Properties predicted by machine learning for materials that may not exist:

ML-r2SCAN meta-GGA predicts that triclinic InCdKSe3 (space group P-1) (temperature: 300) has a mean lattice thermal conductivity with one isotope of each element at 300 K by the Boltzmann equation in r2SCAN of 0.64 W/(m K).
ML-r2SCAN meta-GGA gives orthorhombic CaGe2S5 (space group Cmce) (temperature: 300 K) an isotopically pure lattice thermal conductivity of 0.99 W/(m K).
ML-r2SCAN+rVV10 gives monoclinic NbCsS5 (space group P21/c) a mean lattice thermal conductivity with one isotope of each element at 300 K by the Boltzmann equation in r2SCAN of 0.83 W/(m K).
ML-r2SCAN meta-GGA predicts that triclinic BiRaP7O21 (space group P-1) (temperature: 300 K) has an isotopically pure lattice thermal conductivity of 0.99 W/(m K).
ML-r2SCAN+U gives Sr4FeRuO8 (space group Cmmm) (at 300 K) an isotopically pure lattice thermal conductivity of 4.0 W/(m K).
ML-r2SCAN+rVV10 predicts that CsGdS4 (space group P4/nbm) (at 300 K) has an isotopically pure lattice thermal conductivity of 2.66 W/(m K).
ML-r2SCAN meta-GGA predicts that orthorhombic Ti2Ba2O7 (space group Imma) (temperature: 300 K) has an isotopically pure lattice thermal conductivity of 2.01 W/(m K).
ML-r2SCAN meta-GGA gives triclinic Al3Ga28LaO48 (space group P1) (temperature: 300) a mean lattice thermal conductivity with one isotope of each element at 300 K by the Boltzmann equation in r2SCAN of 7.1 W/(m K).
ML-r2SCAN+U predicts that orthorhombic CoNdO3 (space group Pnma) (temperature: 300 K) has an isotopically pure lattice thermal conductivity of 8.0 W/(m K).
ML-r2SCAN+rVV10 predicts that Ge2P2Te6 (space group Pc) (at 300 K) has an isotopically pure lattice thermal conductivity of 0.57 W/(m K).
ML-r2SCAN+rVV10 gives Cd3TeS2 (space group Fdd2) (at 300 K) an isotopically pure lattice thermal conductivity of 2.69 W/(m K).
ML-r2SCAN meta-GGA gives orthorhombic TlOCN (space group Pmma) (temperature: 300) a mean lattice thermal conductivity with one isotope of each element at 300 K by the Boltzmann equation in r2SCAN of 0.75 W/(m K).
ML-r2SCAN meta-GGA gives rhombohedral BeGd6I12 (space group R-3) (temperature: 300 K) an isotopically pure lattice thermal conductivity of 0.57 W/(m K).
ML-r2SCAN meta-GGA predicts that Mg3Cd4Se7 (space group P-4m2) (at 300 K) has an isotopically pure lattice thermal conductivity of 5.2 W/(m K).
ML-r2SCAN meta-GGA predicts that orthorhombic Sn9Sc2Ca6Se27 (space group Pmc21) has a mean lattice thermal conductivity with one isotope of each element at 300 K by the Boltzmann equation in r2SCAN of 0.96 W/(m K).
ML-r2SCAN meta-GGA predicts that tetragonal Al2BaSb2O7 (space group I4mm) (temperature: 300 K) has an isotopically pure lattice thermal conductivity of 2.87 W/(m K).
ML-r2SCAN meta-GGA gives monoclinic CaTlRbSiS4 (space group Cc) a mean lattice thermal conductivity with one isotope of each element at 300 K by the Boltzmann equation in r2SCAN of 0.49 W/(m K).
ML-r2SCAN+U predicts that Bi24V2O41 (space group P222) (at 300 K) has an isotopically pure lattice thermal conductivity of 0.86 W/(m K).
ML-r2SCAN meta-GGA gives monoclinic AlOF (space group P21/c) (temperature: 300) a mean lattice thermal conductivity with one isotope of each element at 300 K by the Boltzmann equation in r2SCAN of 9.9 W/(m K).
ML-r2SCAN+rVV10 predicts that monoclinic InP3S4 (space group P21/m) (temperature: 300) has a mean lattice thermal conductivity with one isotope of each element at 300 K by the Boltzmann equation in r2SCAN of 1.13 W/(m K).
ML-r2SCAN+D4 gives monoclinic NaSmSi3Te6Mo2As3 (space group P21) (temperature: 300) a mean lattice thermal conductivity with one isotope of each element at 300 K by the Boltzmann equation in r2SCAN of 1.43 W/(m K).
ML-r2SCAN meta-GGA predicts that rhombohedral MoCa3O6 (space group R-3) (temperature: 300 K) has an isotopically pure lattice thermal conductivity of 6.7 W/(m K).
ML-r2SCAN meta-GGA gives trigonal KCaZn2B2O6F (space group P-31c) (temperature: 300 K) an isotopically pure lattice thermal conductivity of 2.09 W/(m K).
ML-r2SCAN meta-GGA predicts that triclinic Gd4Si2S5O5 (space group P-1) has a mean lattice thermal conductivity with one isotope of each element at 300 K by the Boltzmann equation in r2SCAN of 1.43 W/(m K).
ML-r2SCAN+rVV10 predicts that rhombohedral MnHfO3 (space group R-3) has a mean lattice thermal conductivity with one isotope of each element at 300 K by the Boltzmann equation in r2SCAN of 6.6 W/(m K).
ML-r2SCAN meta-GGA gives rhombohedral CdBaF2 (space group R-3m) (temperature: 300 K) an isotopically pure lattice thermal conductivity of 1.72 W/(m K).
ML-r2SCAN+rVV10 predicts that InSbSi2Te6 (space group P312) (at 300 K) has an isotopically pure lattice thermal conductivity of 1.62 W/(m K).
ML-r2SCAN meta-GGA gives triclinic La2SiO7C (space group P-1) (temperature: 300 K) an isotopically pure lattice thermal conductivity of 2.30 W/(m K).
ML-r2SCAN meta-GGA gives Li3SbO4 (space group P2/c) a mean lattice thermal conductivity with one isotope of each element at 300 K by the Boltzmann equation in r2SCAN of 4.6 W/(m K).
ML-r2SCAN meta-GGA predicts that orthorhombic AlBaH5 (space group Pbcm) (temperature: 300 K) has an isotopically pure lattice thermal conductivity of 3.7 W/(m K).
ML-r2SCAN meta-GGA gives InB5O8(OH)2 (space group C2) (at 300 K) an isotopically pure lattice thermal conductivity of 17.6 W/(m K).
ML-r2SCAN+rVV10 predicts that orthorhombic ZrCTeSe3 (space group Cmc21) (temperature: 300 K) has an isotopically pure lattice thermal conductivity of 4.6 W/(m K).